SiGe(100) contacted by Ir$_{2}$P was studied in ML-r²SCAN with HSE06 band edges (remark: this method failed a lab check), where its n-type Schottky barrier height equals 0.69 eV. ZnO(000$\bar{1}$) contacted by HfRh$_{3}$ was studied in ML-r²SCAN with HSE06 band edges (remark: this method failed a lab check), where its n-type Schottky barrier height equals 0.02 eV. Ti5Sn3 on GaN(0001) was studied in ML-r²SCAN with HSE06 band edges (remark: this method failed a lab check), where its n-type Schottky barrier height equals 0.31 eV. Within ML-r²SCAN with HSE06 band edges, Si(100) contacted by Ta$_{3}$Au, with Al segregated at the interface (remark: this method failed a lab check) is found to have an n-type Schottky barrier height of 0.42 eV. Zr3Au on Cd2SeTe(110) was studied in ML-r²SCAN with HSE06 band edges (remark: this method failed a lab check), where its n-type Schottky barrier height equals -0.34 eV. Within ML-r²SCAN with HSE06 band edges, Si(100) contacted by CoZn$_{13}$, with P segregated at the interface (remark: this method failed a lab check) is found to have an n-type Schottky barrier height of 0.41 eV. β-Ga$_{2}$O$_{3}$($\bar{2}$01) contacted by TiAl$_{3}$ was studied in ML-r²SCAN with HSE06 band edges (remark: this method failed a lab check), where its n-type Schottky barrier height equals -0.35 eV. Within ML-r²SCAN with HSE06 band edges, BePd on Ge(111) (remark: this method failed a lab check) is found to have an n-type Schottky barrier height of 0.64 eV. Within ML-r²SCAN with HSE06 band edges, GaP(100) contacted by ScNi$_{2}$ (remark: this method failed a lab check) is found to have an n-type Schottky barrier height of 0.93 eV. Within ML-r²SCAN with HSE06 band edges, AlN(000$\bar{1}$) contacted by Mo$_{3}$Ge (remark: this method failed a lab check) is found to have an n-type Schottky barrier height of 2.61 eV. AlGaN$_{2}$(10$\bar{1}$0) contacted by V$_{3}$Ge was studied in ML-r²SCAN with HSE06 band edges (remark: this method failed a lab check), where its n-type Schottky barrier height equals 1.65 eV. Within ML-r²SCAN with HSE06 band edges, Zr3Ir on diamond(111) (remark: this method failed a lab check) is found to have an n-type Schottky barrier height of 4.04 eV.